1. BeTe(001) with a Mg₅Ga₂ overlayer: ML-r²SCAN with HSE06 band edges (remark: this method failed a lab check) ΦBn 1.34 eV
2. AlP(110) with a VCo₂Ga overlayer: ML-r²SCAN with HSE06 band edges (remark: this method failed a lab check) ΦBn 0.63 eV
3. InP(110) with a V₂Ga₅ overlayer: ML-r²SCAN with HSE06 band edges (remark: this method failed a lab check) ΦBn 0.32 eV
4. V3Ge on Si(110), with segregated Pt: ML-r²SCAN with HSE06 band edges (remark: this method failed a lab check) ΦBn 0.58 eV
5. AlN(0001) with a NbB overlayer: ML-r²SCAN with HSE06 band edges (remark: this method failed a lab check) ΦBn 2.79 eV
6. c-BN(001) with a Gd₃Si₅ overlayer: ML-r²SCAN with HSE06 band edges (remark: this method failed a lab check; 4f levels left out) ΦBn 3.37 eV
7. Si(111) with an IrSn₂ overlayer, with segregated S: ML-r²SCAN with HSE06 band edges (remark: this method failed a lab check) ΦBn 0.55 eV
8. Si(100) with a CrSi overlayer: ML-r²SCAN with HSE06 band edges (remark: this method failed a lab check) ΦBn 0.59 eV